Crystal & Method & Remark & Electron injection barrier [eV] \\
\hline
Zr$_2$Si(001)/SrMoO$_4$(001) & ML-r2SCAN+rVV10 with HSE06 band edges & this method failed a lab check & 0.55 \\
Cr(110)/PbS(110), lattice match 2 & ML-r2SCAN+rVV10 with HSE06 band edges & this method failed a lab check & -0.26 \\
Nb(111)/SrIn$_2$O$_4$(100) & ML-r2SCAN+rVV10 with HSE06 band edges & this method failed a lab check & -0.14 \\
Fd-3m LuIr2(110) on I4/mmm Sr2TiO4(001) & ML-r2SCAN+rVV10 with HSE06 band edges & this method failed a lab check & 0.10 \\
TbHg(100)/SrF$_2$(111) & ML-r2SCAN+rVV10 with HSE06 band edges & this method failed a lab check; 4f levels left out & 1.23 \\
LuPd(110)/AlInP$_2$(112) [zincblende (110)] & ML-r2SCAN+rVV10 with HSE06 band edges & this method failed a lab check & 0.83 \\
ZrIr$_3$(100)/BiScO$_3$(010) & ML-r2SCAN+rVV10 with HSE06 band edges & this method failed a lab check & 0.94 \\
CuSe$_2$(010)/MgSe(100) & ML-r2SCAN+rVV10 with HSE06 band edges & this method failed a lab check & 2.16 \\
Ru(10$\bar{1}$1)/trigonal SiO$_2$(01$\bar{1}$1) & ML-r2SCAN+rVV10 with HSE06 band edges & this method failed a lab check & 3.62 \\
P63/mmc Co(10-10) on Cmc21 Si2N2O(010), fit 2 & ML-r2SCAN+rVV10 with HSE06 band edges & this method failed a lab check & 4.13 \\
Ag(111)/CdBr$_2$(0001) [4H polytype] & ML-r2SCAN+rVV10 with HSE06 band edges & this method failed a lab check & 0.12 \\
TaN(11$\bar{2}$0) [P$\bar{6}$m2]/MgBr$_2$(0001) & ML-r2SCAN+rVV10 with HSE06 band edges & this method failed a lab check & 1.05 \\
Th(100)/ZnTe(110) & ML-r2SCAN+rVV10 with HSE06 band edges & this method failed a lab check & 0.85 \\
TaN(10$\bar{1}$1) [P$\bar{6}$2m]/TaON(100) & ML-r2SCAN+rVV10 with HSE06 band edges & this method failed a lab check & 0.39 \\
Cu(110)/CsPbCl$_3$(100), lattice match 3 & ML-r2SCAN+rVV10 with HSE06 band edges & this method failed a lab check & 0.60 \\
Pt$_2$Si(101)/CaMg$_2$N$_2$(0001) & ML-r2SCAN+rVV10 with HSE06 band edges & this method failed a lab check & 2.56 \\
Fd-3m LaRu2(110) on P63/mmc InSe(0001) & ML-r2SCAN+rVV10 with HSE06 band edges & this method failed a lab check & 0.53 \\
Ta(100)/CaNb$_2$O$_4$(011) & ML-r2SCAN+rVV10 with HSE06 band edges & this method failed a lab check & 1.45 \\
Pd$_2$Si(11$\bar{2}$1)/cubic C(111) & ML-r2SCAN+rVV10 with HSE06 band edges & this method failed a lab check & 4.40 \\
CuAl(10$\bar{1}$)/BeS(110) & ML-r2SCAN+rVV10 with HSE06 band edges & this method failed a lab check & 1.46 \\
Co$_2$Si(100)/GaInN$_2$(010) [Pmc2$_1$] [wurtzite (10-10)] & ML-r2SCAN+rVV10 with HSE06 band edges & this method failed a lab check & 0.07 \\
TiAl$_3$(001)/TaVO$_5$(100) & ML-r2SCAN+rVV10 with HSE06 band edges & this method failed a lab check & 0.06 \\
I4/m Nb21S8(110) on F-43m GaN(110) & ML-r2SCAN+rVV10 with HSE06 band edges & this method failed a lab check & 0.82 \\
tetragonal YSi$_2$(001)/SiO$_2$(101) [P4$_1$2$_1$2] & ML-r2SCAN+rVV10 with HSE06 band edges & this method failed a lab check & 2.73 \\
VP(10$\bar{1}$0)/cubic BN(111)B & ML-r2SCAN+rVV10 with HSE06 band edges & this method failed a lab check & 3.77 \\
NiAl(110)/6H SiC(0001)A, lattice match 2 & ML-r2SCAN+rVV10 with HSE06 band edges & this method failed a lab check & 1.36 \\
ZrW$_2$(110)/MgO(100) & ML-r2SCAN+rVV10 with HSE06 band edges & this method failed a lab check & 2.35 \\
Ti$_2$AlC(0001)/GeSe(001) & ML-r2SCAN+rVV10 with HSE06 band edges & this method failed a lab check & 0.69 \\
tetragonal W2B(101) on a cubic K2PtCl6(110) substrate & ML-r2SCAN+rVV10 with HSE06 band edges & this method failed a lab check & 0.42 \\
TaB$_2$(10$\bar{1}$1)/monoclinic ZrO$_2$(111) & ML-r2SCAN+rVV10 with HSE06 band edges & this method failed a lab check & 1.28 \\
WC(10$\bar{1}$1)/SrAgP(0001) & ML-r2SCAN+rVV10 with HSE06 band edges & this method failed a lab check & 0.86 \\
P21/m Pt6Si5(001) on C2/m CaBiO3(001) & ML-r2SCAN+rVV10 with HSE06 band edges & this method failed a lab check & 0.25 \\